Within ML-r²SCAN, ErBi deposited on Si(111) is found to have an interfacial energy per unit area (γ_int) of 0.59 J/m^2. NbSn2 deposited on CdZnTe2(110) was studied in ML-r²SCAN, where its interfacial energy per unit area (γ_int) equals 0.84 J/m^2. AuSn deposited on GaN(10-10) was studied in ML-r²SCAN, where its interfacial energy per unit area (γ_int) equals 1.34 J/m^2. HfPd3 deposited on Si(111) was studied in ML-r²SCAN, where its interfacial energy per unit area (γ_int) equals 0.80 J/m^2.